Ba$_2$Zn$_4$SiO$_8$ (No. 9) | ML-r2SCAN | spacing of the two lowest CBs 1.86 eV
cesium lithium barium chloride CsLiBaCl$_4$ (No. 11) | ML-r2SCAN+rVV10 | spacing of the two lowest CBs 0.44 eV